Properties predicted by machine learning for known or invented materials (not simulated directly).

1. monolayer gallium telluride/platinum ditelluride interface: ML-r2SCAN+rVV10 with HSE06 band edges (remark: this method failed a lab check) electron barrier 0.79 eV
2. CrNi2Ga2 (space group Cmcm): ML-DFT (r2SCAN) shear modulus 64 GPa
3. TiNbSe4 homobilayer: ML-r2SCAN+rVV10 (remark: this method failed a lab check) work of separation 0.356 J/m²
4. SrCaSi (space group Pnma), S at an interstitial site (S_i), under the most favorable growth conditions for the defect: ML-r2SCAN with HSE06 band edges (remark: further charges may be stable) formation energy with Fermi level in mid gap 1.87 eV
5. Nb in Au at 750 K: ML-DFT (r2SCAN) free energy of segregation to grain boundaries -0.19 eV
6. silica (SiO2) (space group P42/mnm), O vacancy migration, ion charge: -2, path: the easiest: ML-r2SCAN on a learned potential's paths migration barrier 2.20 eV
7. SrCaCuO2I2 (space group P4nc): ML-hybrid DFT (HSE06) predicted band gap 2.19 eV
8. Mo2Rh9Zn (space group P4/mmm): ML-DFT (r2SCAN) formation energy -0.24 eV per atom
9. Sm18Cu2Ag3Ir4 (space group P-6m2): ML-DFT (r2SCAN) plasma frequency 1.61 eV
10. junction between PbZr0.25Ti0.75O3 and lead hafnate, coherently strained to (001)-oriented SrTiO3: an ML model of a dielectric-dependent hybrid with spin–orbit coupling (remark: this method failed a lab check) hole barrier from the first layer into the second 0.21 eV
11. CoPt4Cu3 (space group R-3m), (10-11) surface: ML-DFT (r2SCAN) adsorption energy of H by r2SCAN -0.59 eV
12. Sr2ScGaS5 (space group Cmc21), F on S's site: ML-hybrid DFT (HSE06) (remark: further charges may be stable) transition level above valence band (+1/0) 2.82 eV